# Values estimated by a neural network for real and hypothetical materials (not first-principles results)

Calculations on SnBaF6 (space group R-3m) with ML-r2SCAN+U yield a mh* of 3.8 mₑ.